Task: estimate the ML-DFT-HSE06 result for VSbH10(010) surface (P-1) (from the bulk band edges).
Answer: VBM depth below vacuum 6.54 eV

Q: What does ML-DFT-HSE06 give for Sn3P4(11-20) surface (P6_3/m) (from the bulk band edges)?
A: The VBM depth below vacuum is 5.54 eV.